Estimated by a model fitted to DFT

Task: estimate the estimated r²SCAN+rVV10 result for Fm3̄m Co₂FeAl (110) on an I4/mmm zirconium trialuminide (101) substrate.
Answer: work of separation W_sep 3.4 J/m2

Task: estimate the estimated r²SCAN+rVV10 result for Fm3̄m scandium nitride (100) on an I4̄2m Cu₂CdGeTe₄ (001) substrate.
Answer: work of separation W_sep 0.9 J/m2

Task: estimate the estimated r²SCAN+rVV10 result for Pm3̄m FeNi₃ (110) on a P6₃/mmc palladium monotelluride (101̄0) substrate.
Answer: work of separation W_sep 2.5 J/m2

Q: What does estimated r²SCAN+rVV10 give for tungsten disilicide (101) (molybdenum disilicide type) with a nickel (111) overlayer (remark: this method has passed no lab check, and failed one on pairs that react)?
A: The work of separation W_sep is 4.5 J/m2.

Q: What does estimated r²SCAN+rVV10 give for Pm3̄m cobalt aluminide (110) on a C2/m Ni₃Sn₄ (001) substrate?
A: The work of separation W_sep is 2.5 J/m2.

Task: estimate the estimated r²SCAN+rVV10 result for Fm3̄m iridium (111) on a Fm3̄m palladium (100) substrate.
Answer: work of separation W_sep 4.3 J/m2

Task: estimate the estimated r²SCAN+rVV10 result for Y-ended yttrium diboride (112̄1) (aluminium diboride type) with a lanthanum (111) overlayer (remark: this method has passed no lab check, and failed one on pairs that react).
Answer: work of separation W_sep 1.8 J/m2

Q: What does estimated r²SCAN+rVV10 give for R3̄m PtCoO₂ (011̄2) on an I4/mmm molybdenum disilicide (101) substrate?
A: The work of separation W_sep is 2.8 J/m2.

Task: estimate the estimated r²SCAN+rVV10 result for P6₃/mmc magnesium (0001) on an I4̄2m silver zinc tin sulfide (103) substrate (remark: this method failed a lab check: work of separation).
Answer: work of separation W_sep 1.4 J/m2

Task: estimate the estimated r²SCAN+rVV10 result for Pm3̄m LaMg (100) on a P4mm barium titanate (110) substrate (remark: this method failed a lab check: work of separation).
Answer: work of separation W_sep 1.8 J/m2

Task: estimate the estimated r²SCAN+rVV10 result for P6₃/mmc titanium silicon carbide (0001) on a P6/mmm SrPd₅ (112̄1) substrate.
Answer: work of separation W_sep 4.4 J/m2

Task: estimate the estimated r²SCAN+rVV10 result for Im3̄m vanadium (111) on a Fd3̄m HfMo₂ (111) substrate.
Answer: work of separation W_sep 5.6 J/m2

Task: estimate the estimated r²SCAN+rVV10 result for Fd3̄m YPt₂ (111) on a P4/nmm calcium hydride bromide (001) substrate (remark: this method failed a lab check: work of separation).
Answer: work of separation W_sep 0.5 J/m2

Q: What does estimated r²SCAN+rVV10 give for La(001) on PtSi(111) (MnP structure) (remark: this method has passed no lab check, and failed one on pairs that react)?
A: The work of separation W_sep is 3.1 J/m2.

Task: estimate the estimated r²SCAN+rVV10 result for Cmcm zirconium digermanide (001) on a Fm3̄m rubidium iodide (100) substrate (remark: this method failed a lab check: work of separation).
Answer: work of separation W_sep 0.4 J/m2

Task: estimate the estimated r²SCAN+rVV10 result for P4̄m2 InGaAs₂ (001) [zincblende (100)] on an I4/mmm Rb₂HgO₂ (001) substrate.
Answer: work of separation W_sep 0.6 J/m2

Task: estimate the estimated r²SCAN+rVV10 result for Zr-ended zirconium tin carbide (0001) (211 MAX type) with a gallium (010) overlayer (remark: this method has passed no lab check, and failed one on pairs that react).
Answer: work of separation W_sep 3.6 J/m2

Task: estimate the estimated r²SCAN+rVV10 result for bismuth oxide (010) (bismite type) with a rhodium (001) overlayer (remark: this method failed a lab check: a work of adhesion's change between two substrates).
Answer: work of separation W_sep 1.2 J/m2

Task: estimate the estimated r²SCAN+rVV10 result for Pm3̄m PrMg (100) on a P4₃2₁2 copper(I) sulfide (101) substrate (remark: this method failed a lab check: work of separation).
Answer: work of separation W_sep 2.4 J/m2

Q: What does estimated r²SCAN+rVV10 give for I4̄3d yttrium sesquicarbide (100) on a P4/mbm V₃B₂ (100) substrate?
A: The work of separation W_sep is 3.7 J/m2.

Q: What does estimated r²SCAN+rVV10 give for hafnium oxide (101) (tetragonal zirconia structure) with a beryllium (0001) overlayer (remark: this method failed a lab check: a work of adhesion's change between two substrates)?
A: The work of separation W_sep is 1.2 J/m2.

Task: estimate the estimated r²SCAN+rVV10 result for P4/mmm CuAu(001) on Pm-3m LaSn3(100).
Answer: work of separation W_sep 2.4 J/m2

Task: estimate the estimated r²SCAN+rVV10 result for Zr(0001) on MgB-ended MgB2(10−14) (aluminium diboride structure) (remark: this method has passed no lab check, and failed one on pairs that react).
Answer: work of separation W_sep 3.7 J/m2

Task: estimate the estimated r²SCAN+rVV10 result for I4̄ trinickel phosphide (110) on a R3̄m SnSb₂Te₄ (0001) substrate (remark: this method failed a lab check: work of separation).
Answer: work of separation W_sep 1 J/m2

Q: What does estimated r²SCAN+rVV10 give for Al3Sc(111) on PbWO4(001) (scheelite structure) (remark: this method failed a lab check: a work of adhesion's change between two substrates)?
A: The work of separation W_sep is 1.1 J/m2.

Q: What does estimated r²SCAN+rVV10 give for Cmcm zirconium digermanide (010) on a F4̄3m gallium phosphide (110) substrate (remark: this method failed a lab check: work of separation)?
A: The work of separation W_sep is 1.9 J/m2.

Q: What does estimated r²SCAN+rVV10 give for Pm3̄m YPt₃ (111) on a R3̄ CaPdF₆ (112̄0) substrate (remark: this method failed a lab check: work of separation)?
A: The work of separation W_sep is 2.7 J/m2.

Task: estimate the estimated r²SCAN+rVV10 result for P6₃/mmc technetium (101̄1) on a Pmc2₁ ScAlN₂ (010) [wurtzite (10-10)] substrate (remark: this method failed a lab check: work of separation).
Answer: work of separation W_sep 3.1 J/m2

Task: estimate the estimated r²SCAN+rVV10 result for Pnnm chromium tetraboride (101) on an I4/mmm TaNi₂ (110) substrate.
Answer: work of separation W_sep 4.6 J/m2

Task: estimate the estimated r²SCAN+rVV10 result for P4/mmm titanium aluminide (001) on a Pnma cobalt monoboride (210) substrate.
Answer: work of separation W_sep 5.2 J/m2

Task: estimate the estimated r²SCAN+rVV10 result for Pnma Cr₃C (010) on a Pnma trinickel boride (010) substrate.
Answer: work of separation W_sep 7.2 J/m2

Task: estimate the estimated r²SCAN+rVV10 result for Cmc2₁ molybdenum diphosphide (010) on an I4/mcm dihafnium silicide (211) substrate.
Answer: work of separation W_sep 3.1 J/m2